Surrogate-model predictions

tetragonal CuInSe2(101)/InSe(0001) (P63/mmc) interface by ML-estimated r2SCAN+rVV10 -> separation work 0.17 J/m2
hexagonal Zn(0001)/hexagonal CdSe(0001)A interface by ML-estimated r2SCAN+rVV10 (remark: this method failed a lab check: work of separation) -> separation work 0.6 J/m2
MgCu2-type HfMo2(111)/WC-type ZrTe(10-11) interface by ML-estimated r2SCAN+rVV10 -> separation work 3.4 J/m2
rhombohedral Bi3Se4(0001)/orthorhombic Ni3B(010) interface by ML-estimated r2SCAN+rVV10 -> separation work 2.31 J/m2